{"compound": "(001)-oriented V2Al5Ge surface", "space_group": "Cmmm", "method": "ML-DFT (PBEsol)", "work function [eV]": 4.26}
{"compound": "MgWO3F2", "space_group": "Cmcm", "system": "H interstitial (H_i)", "method": "ML-r2SCAN with HSE06 band edges", "remark": "further charges may be stable", "transition level above valence band (0/-1) [eV]": 5.19}
{"compound": "crystalline Al3SiC4 on amorphous HfO2", "method": "ML-r2SCAN meta-GGA", "remark": "a learned potential made the glass; this method failed a lab check", "effective work function [eV]": 3.53}
{"compound": "cubic TaN (100) on a Sr3In2O6 (001) (I4/mmm) substrate", "method": "ML-r2SCAN+rVV10 with HSE06 band edges", "remark": "this method failed a lab check", "electron barrier [eV]": -0.29}
{"compound": "Be solute in Cu at 850 K", "method": "ML-r2SCAN meta-GGA", "free energy of segregation to grain boundaries [eV]": -0.40}
{"compound": "GaN covered by amorphous Al0.5Zr0.5O1.5N0.17", "method": "ML-r2SCAN with hybrid band edges", "remark": "a learned potential made the glass; this method failed a lab check", "electron barrier [eV]": 1.63}
{"compound": "amorphous (Ta2O5)0.344(SrO)0.473(Al2O3)0.183", "method": "ML-r2SCAN+rVV10", "remark": "a learned potential made the glass", "density [g/cm³]": 6.02}
{"compound": "SiTc/amorphous SiO2 stack", "method": "ML-r2SCAN meta-GGA", "remark": "a learned potential made the glass; this method failed a lab check", "effective work function [eV]": 4.37}